Estimates for ideal, clean interfaces

* Ca4As2O(001) covered by SrO(100): ML-predicted r2SCAN+rVV10 work of separation 0.7 J/m2
* α-MoB-structured WB(110)–Cu3Au(111) interface: ML-predicted r2SCAN+rVV10 (remark: this method has passed no lab check, and failed one on pairs that react) work of separation 2.9 J/m2
* W2B(001) covered by tetragonal YSi2(001): ML-predicted r2SCAN+rVV10 work of separation 5.5 J/m2
* FeNi3(110) covered by Nb3Au(100): ML-predicted r2SCAN+rVV10 work of separation 4.5 J/m2